Rough figures, taken from calculations and perturbed at random

According to approximate HSE06, Be on C's site next to interstitial H in diamond (remark: at or just beyond a band edge in HSE06) has a ε(+1/0) measured down from the conduction band edge of 5.42 eV.